ThSc<sub>7</sub>N<sub>8</sub> in Fm-3m / ML-r2SCAN / bulk modulus B: 201 GPa
PbTi<sub>14</sub>CO<sub>32</sub> in F-43m / ML-HSEsol / heat of formation: -2.9 eV/atom
Y<sub>2</sub>Cs<sub>3</sub>Br<sub>9</sub> in R-3c, (01-12) face, from the bulk band edges / ML-HSE06 / VBM depth below vacuum: 7.4 eV
tetragonal Hf<sub>2</sub>Ge(101) contact on rhombohedral Al<sub>2</sub>O<sub>3</sub>(0001) / ML-r²SCAN+rVV10 with HSE06 band edges (remark: this method failed a lab check) / Φ<sub>Bn</sub>: 3.8 eV